Crystal & Space group & Case & Functional & Formation energy [eV] \\
\hline
CuS (copper(II) sulfide) & Pmmn, No. 59 & neutral S vacancy (VS), S-rich & ML-r2SCAN+rVV10 & 1.65 \\
ordered GaAs$_{0.75}$P$_{0.25}$ & Pmm2, No. 25 & neutral P vacancy (VP), P-rich & ML-r2SCAN+rVV10 & 3.82 \\
Ga2AlN3 & Cmc21 & neutral Ga vacancy, Ga-rich & ML-r2SCAN meta-GGA & 7.58 \\
LaCo$_2$AsN & Cmcm, No. 63 & neutral La vacancy (VLa), La-rich & ML-r2SCAN meta-GGA & 4.55 \\
NaAg5Zn6V5SbO24 & P1 & neutral O vacancy, O-rich & ML-GGA-PBEsol & 2.25 \\
Cs3Sr6La3Te12Se & Cmmm & neutral Te vacancy, Te-rich & ML-r2SCAN+rVV10 & 2.43 \\
MgThN$_2$ (magnesium thorium nitride) & R$\bar{3}$m, No. 166 & neutral N vacancy (VN), N-rich & ML-r2SCAN meta-GGA & 3.65 \\
Cs$_3$B$_3$Te$_2$Se$_4$ & C2/c, No. 15 & neutral Se vacancy (VSe), Se-rich & ML-r2SCAN+rVV10 & 2.80 \\
Cu6ZnPd17 & R3m & neutral Pd vacancy, Pd-rich & ML-r2SCAN meta-GGA & 0.84 \\
RhW23N48 & C222 & neutral W vacancy, W-rich & ML-r2SCAN meta-GGA & 5.00 \\
Y3Ni3Pb4 & I-43d & neutral Ni vacancy, Ni-rich & ML-r2SCAN meta-GGA & 0.20 \\
Sc$_4$Sb$_2$S$_9$ & C2/c, No. 15 & neutral S vacancy (VS), S-rich & ML-r2SCAN+rVV10 & 2.35 \\
SrGe$_4$O$_9$ & P321, No. 150 & neutral O vacancy (VO), O-rich & ML-r2SCAN meta-GGA & 3.45 \\
CsTaTeO$_6$ & P312, No. 149 & neutral Ta vacancy (VTa), Ta-rich & ML-r2SCAN meta-GGA & 14.88 \\
Sn$_2$IrO$_6$ (tin iridium oxide) & P4$_2$/mnm, No. 136 & neutral O vacancy (VO), O-rich & ML-r2SCAN meta-GGA & 3.91 \\
MoB$_2$O$_6$ & Pbcm, No. 57 & neutral O vacancy (VO), O-rich & ML-r2SCAN+U & 3.48 \\
ordered AlTe$_{0.5}$Se$_{0.5}$ & P$\bar{6}$m2, No. 187 & neutral Se vacancy (VSe), Se-rich & ML-r2SCAN+rVV10 & 3.84 \\
SrNi$_4$C$_2$ (strontium nickel carbide) & Cmmm, No. 65 & neutral Ni vacancy (VNi), Ni-rich & ML-r2SCAN meta-GGA & 1.19 \\
Ca$_2$Cu$_3$O$_5$ (calcium copper oxide) & Cmmm, No. 65 & neutral O vacancy (VO), O-rich & ML-r2SCAN meta-GGA & 2.37 \\
Zr-Mn-Cu compound Zr$_3$Mn$_2$Cu & P4/mmm, No. 123 & neutral Zr vacancy (VZr), Zr-rich & ML-r2SCAN meta-GGA & 2.13 \\
Sb$_6$WO$_{12}$ & R$\bar{3}$, No. 148 & neutral Sb vacancy (VSb), Sb-rich & ML-r2SCAN meta-GGA & 4.18 \\
Bi$_4$Cr$_2$TeO$_{15}$ & P1, No. 1 & neutral O vacancy (VO), O-rich & ML-r2SCAN+U & 1.03 \\
Sr2Mg12Al5 & R-3m & neutral Sr vacancy, Sr-rich & ML-r2SCAN meta-GGA & 2.24 \\
CaMg$_{10}$Te$_2$ (calcium magnesium telluride) & Fmmm, No. 69 & neutral Te vacancy (VTe), Te-rich & ML-r2SCAN meta-GGA & 2.89 \\